To the reader: each result here is what a machine-learned model estimates the named functional would give, not a calculation or measurement. Some random noise has been added.

Within estimated HSE06 hybrid DFT, the binding energy of the complex (isolated defects minus complex) for neutral pair from neutral constituents for Be replacing Ge complexed with an interstitial Zn atom (Be_Ge–Znᵢ) in zinc-blende Si₀.₅Ge₀.₅ (an ordered alloy) comes to 1.8 eV.
Within estimated HSE06 hybrid DFT, the binding energy (positive if they attract) (between neutral defects) for a W interstitial neighboring a substitutional Ag impurity at the Ge site in zinc-blende Si0.5Ge0.5 (an ordered alloy) comes to 1.7 eV.
As for Te occupying one Si site at the SiGe (100) face beneath a layer of Si0.2Ti0.8O2 (remark: an idealized interface; a learned potential made the glass), the bulk-to-interface segregation energy with estimated r2SCAN meta-GGA comes out at about -0.6 eV.
This section concerns an interstitial Hf atom added to a complex of one vacancy and two As on adjoining lattice sites in α-Ge (remark: all defects neutral), whose incremental interstitial binding energy in estimated HSE06 hybrid DFT is 3.1 eV.
